Estimates for ideal, clean interfaces

[ML-estimated r2SCAN+rVV10] cubic PtAl(100) on orthorhombic BaBr2(100) (remark: this method failed a lab check: work of separation): work of separation = 0.56 J/m²